Estimates for ideal, clean interfaces

Calculations on AuSn(0001) on top of Cu$_{3}$Ge(100) with surrogate r2SCAN+rVV10 yield a separation work of 1.76 J/m^2.
With surrogate r2SCAN+rVV10, we obtain for PtSn(10-11) on top of TiRu(111) a separation work of 3.92 J/m^2.
Calculations on Ru(10-11) on top of WS$_{2}$(0001) with surrogate r2SCAN+rVV10 (remark: this method failed a lab check: work of separation) yield a separation work of 1.46 J/m^2.
Calculations on P-3m1 Tm2O2S(0001) on R3m KNO3(11-20) with surrogate r2SCAN+rVV10 yield a separation work of 0.56 J/m^2.
Calculations on Mg(0001) on GeO2(0001) (quartz structure) with surrogate r2SCAN+rVV10 (remark: this method failed a lab check: a work of adhesion's change between two substrates) yield an ideal work of separation (W$_{sep}$) of 0.4 J/m^2.
With surrogate r2SCAN+rVV10, we obtain for P42/mnm CrO2(100) on Fm-3m BaS(100) (remark: this method failed a lab check: work of separation) a separation work of 1.13 J/m^2.
Calculations on HgIn(01-12) on top of Pd$_{2}$Si(11-21) with surrogate r2SCAN+rVV10 yield a separation work of 1.81 J/m^2.
With surrogate r2SCAN+rVV10, we obtain for rhombohedral LaAlO$_{3}$(10-14) on top of MgTiO$_{3}$(01-12) a separation work of 1.4 J/m^2.
Calculations on Ni$_{3}$Sn$_{4}$(100) on top of CaZn$_{2}$P$_{2}$(0001) with surrogate r2SCAN+rVV10 (remark: this method failed a lab check: work of separation) yield a separation work of 1.73 J/m^2.
With surrogate r2SCAN+rVV10, we obtain for CoSn$_{2}$(110) on top of IrGe(001) a separation work of 2.24 J/m^2.
With surrogate r2SCAN+rVV10, we obtain for Ni(001) on GaN(10−10) (wurtzite structure) (remark: this method failed its lab check) an ideal work of separation (W$_{sep}$) of 2.84 J/m^2.
With surrogate r2SCAN+rVV10, we obtain for SrAg$_{5}$(10-10) on top of Hf(0001) a separation work of 2.63 J/m^2.
With surrogate r2SCAN+rVV10, we obtain for WSi$_{2}$(101) on top of MoP$_{2}$(111) a separation work of 2.52 J/m^2.
With surrogate r2SCAN+rVV10, we obtain for Mg$_{4}$Nb$_{2}$O$_{9}$(0001) on top of ZnTe(111)A a separation work of 0.69 J/m^2.
With surrogate r2SCAN+rVV10, we obtain for CaAgP(10-10) on top of InP(111)B a separation work of 1.71 J/m^2.
With surrogate r2SCAN+rVV10, we obtain for P63/mmc MoSe2(0001) on P4bm Ba2TiSi2O8(100) a separation work of 0.27 J/m^2.
Calculations on VN(100) on top of V$_{3}$Sn(111) with surrogate r2SCAN+rVV10 yield a separation work of 3.19 J/m^2.
Calculations on Pnma YAlO3(001) on I4/mcm Ba3SiO5(112) with surrogate r2SCAN+rVV10 yield a separation work of 0.81 J/m^2.
With surrogate r2SCAN+rVV10, we obtain for Bi$_{2}$OS$_{2}$(001) on top of PbI$_{2}$(0001) [4H polytype] a separation work of 0.25 J/m^2.
Calculations on Pm-3n Nb3Au(111) on Pm-3n Nb3Pt(100) with surrogate r2SCAN+rVV10 yield a separation work of 4.42 J/m^2.
With surrogate r2SCAN+rVV10, we obtain for LuIr$_{2}$(111) on top of Ti$_{6}$O(0001) a separation work of 6.21 J/m^2.
With surrogate r2SCAN+rVV10, we obtain for GaP(110) on top of AgInO$_{2}$(01-12) a separation work of 1 J/m^2.
With surrogate r2SCAN+rVV10, we obtain for AlB2-type YSi$_{2}$(10-10) on top of FeAl$_{3}$Si$_{2}$(110) a separation work of 1.92 J/m^2.
Calculations on TiAl(110) on top of TbHg(100) with surrogate r2SCAN+rVV10 yield a separation work of 2.61 J/m^2.